# Learned estimates of DFT results (not calculations)

YTiOF$_{5}$ [Pmc2$_{1}$, orthorhombic] by ML-r²SCAN → shear modulus 40.8 GPa
yttrium molybdate (Y$_{2}$Mo$_{3}$O$_{12}$) [Pbcn, orthorhombic] by ML-r²SCAN+U → shear modulus 16.6 GPa
K3AlF6 [Fm-3m] by ML-r²SCAN → shear modulus 16.7 GPa
Sr$_{23}$CuNb$_{4}$O$_{32}$ [Cm, monoclinic] by ML-r²SCAN+rVV10 → shear modulus 50 GPa
AgCdPO$_{4}$ [Cmcm, orthorhombic] by ML-r²SCAN → shear modulus 33.2 GPa
Gd$_{4}$Y$_{8}$C$_{5}$Cl$_{15}$ [C2, monoclinic] by ML-r²SCAN → shear modulus 21.9 GPa
BeCuSi2PbO7 [Pm] by ML-r²SCAN → shear modulus 47.9 GPa
Ca$_{3}$La$_{2}$Zn$_{3}$Ga$_{9}$Ag [Cmcm, orthorhombic] by ML-r²SCAN → shear modulus 43.1 GPa
Ti$_{8}$HgMn$_{7}$O$_{24}$ [P-1, triclinic] by ML-r²SCAN+U → shear modulus 59 GPa
La$_{2}$YGa [P2$_{1}$/m, monoclinic] by ML-r²SCAN → shear modulus 20.1 GPa
AgCu$_{4}$Ge [P2$_{1}$/m, monoclinic] by ML-r²SCAN → shear modulus 34.3 GPa
Zn2GaAl3 [P63/mmc] by ML-r²SCAN → shear modulus 20.8 GPa
C$_{6}$H$_{11}$N$_{2}$O$_{4}$P [C222$_{1}$, orthorhombic] by ML-r²SCAN+rVV10 → shear modulus 8.2 GPa
Co$_{4}$GaGe$_{3}$ [R3, rhombohedral] by ML-r²SCAN → shear modulus 87 GPa
La$_{3}$Al$_{9}$In$_{5}$Ir$_{3}$Rh [Pc, monoclinic] by ML-r²SCAN → shear modulus 51 GPa
Sc$_{3}$RhC$_{4}$ [C2/m, monoclinic] by ML-r²SCAN → shear modulus 119 GPa
NaBa$_{4}$U$_{3}$O$_{12}$ [Im-3m, cubic] by ML-r²SCAN+U+rVV10 → shear modulus 56 GPa
LaPtSn$_{3}$ [Cmmm, orthorhombic] by ML-r²SCAN → shear modulus 39.5 GPa
LaCoPt$_{2}$Al$_{2}$ [P-3m1, trigonal] by ML-r²SCAN → shear modulus 51 GPa
Sc$_{10}$In$_{3}$Ga$_{3}$Rh$_{2}$ [C2/m, monoclinic] by ML-r²SCAN → shear modulus 41.7 GPa
SrLaCrRuO$_{6}$ [P2$_{1}$, monoclinic] by ML-r²SCAN → shear modulus 82 GPa
NaCa$_{2}$Si$_{2}$ [C2/m, monoclinic] by ML-r²SCAN → shear modulus 26.4 GPa
MnPtAg$_{2}$ [Pmmn, orthorhombic] by ML-r²SCAN → shear modulus 44.6 GPa
Mg7VO8 [Pmmm] by ML-r²SCAN+U → shear modulus 133 GPa